Formula; Space group; Functional; Remark; Result
TaCrCa₂O₆; P2₁/c; ML-r2SCAN+U; -; electron effective mass 0.84 electron masses
Np₂CsO₇; Pm; ML-r2SCAN+U; without LO-TO splitting; highest zone-center phonon 869 cm⁻¹
HfO₂ with a CrHf metal gate; -; ML-r2SCAN meta-GGA; a learned potential made the glass; unrelaxed work of separation 3.68 J/m²
Ge–Sb–Te glass (30 at.% Ge, 46 at.% Sb and 24 at.% Te); -; ML-r2SCAN with HSE06's shift; "a learned potential made the glass; this method failed a lab check"; predicted Tauc gap 0.27 eV
N:H glass (31 at.% H, 1.858 g/cm3); -; ML-r2SCAN+rVV10; a learned potential made the glass; formation energy -0.05 eV/atom
As2C; Im-3; ML-r2SCAN meta-GGA; -; shear modulus 26.0 GPa
Co₂TiCa₂(1 1 0) surface; P4₂/mbc; ML-r2SCAN meta-GGA; -; work function 2.85 eV
Co–Cr–B–P glass (80 at.% Co, 3 at.% Cr, 5 at.% B and 12 at.% P); -; ML-r2SCAN meta-GGA; a learned potential made the glass; formation energy -0.01 eV/atom